Compound & Space group & Functional & Lead of parallel spins over the best other order [meV per magnetic atom] \\
\hline
Zr4IrGa & P4/mcc & ML-DFT-r2SCAN & 1 \\
Co2Y4O9 & P-3c1 & ML-DFT-r2SCAN & -4 \\